ML-r2SCAN+rVV10 gives MgBiAlTe2Se2 [P1] (at 300 K) a median phonon lifetime (heat-carrying modes) of 23.3 ps.
ML-r2SCAN gives triclinic Al2 Co1 Se1 Te3 [P1] (at 300 K) a median phonon lifetime (heat-carrying modes) of 47 ps.
ML-r2SCAN predicts that cubic strontium gallate (SrGa2O4) [Fd-3m] (at 300 K) has a median phonon lifetime (heat-carrying modes) of 3.97 ps.
ML-r2SCAN gives monoclinic Ac3 As1 Be1 Ga4 S10 [Pm] (at 300 K) a median phonon lifetime (heat-carrying modes) of 16.6 ps.
ML-r2SCAN predicts that Lu3MoRhO9 [P21] (at 300 K) has a median phonon lifetime (heat-carrying modes) of 15.1 ps.
ML-r2SCAN predicts that tetragonal Ga1 Ni2 Sb1 Ti2 [I41md] (at 300 K) has a median phonon lifetime (heat-carrying modes) of 20.6 ps.
ML-r2SCAN predicts that monoclinic erbium orthotantalate (ErTaO4) [C2/c] (at 300 K) has a median phonon lifetime (heat-carrying modes) of 8.4 ps.
ML-r2SCAN+rVV10 gives orthorhombic In1 Se2 Te1 Tl1 [Cmc21] (at 300 K) a median phonon lifetime (heat-carrying modes) of 4.8 ps.
ML-r2SCAN predicts that rhombohedral Ca1 La1 N1 S1 [R3m] (at 300 K) has a median phonon lifetime (heat-carrying modes) of 7.8 ps.
ML-r2SCAN+rVV10 predicts that monoclinic B1 Bi1 S4 Sn1 [P21] (at 300 K) has a median phonon lifetime (heat-carrying modes) of 9.0 ps.
ML-r2SCAN+rVV10 predicts that orthorhombic Ba5 P4 [Cmce] (at 300 K) has a median phonon lifetime (heat-carrying modes) of 12.8 ps.
ML-r2SCAN gives cubic Ru1 Si64 [P-43m] (at 300 K) a median phonon lifetime (heat-carrying modes) of 22.0 ps.
ML-r2SCAN gives monoclinic Ag2 Be1 Ca1 La2 Se6 [Pc] (at 300 K) a median phonon lifetime (heat-carrying modes) of 7.5 ps.
ML-r2SCAN predicts that orthorhombic Ba1 Cu1 O3 Y1 [Cmce] (at 300 K) has a median phonon lifetime (heat-carrying modes) of 8.8 ps.
ML-r2SCAN+U+rVV10 gives monoclinic Al2 Cl2 O3 Te1 [P21/m] (at 300 K) a median phonon lifetime (heat-carrying modes) of 12.0 ps.
ML-r2SCAN+U predicts that orthorhombic Ca1 La2 O4 [Pnma] (at 300 K) has a median phonon lifetime (heat-carrying modes) of 2.53 ps.